These calculated values have been blurred a little, so none is exact

* alpha-Al2O3 (R-3c), 1NN complex of Ga substituting for Al with a vacancy left by a missing Al atom: approximate HSE06 (remark: Ga_Al–v_Al can rearrange into a lower defect) -2/-3 level, VBM-referenced 1.8 eV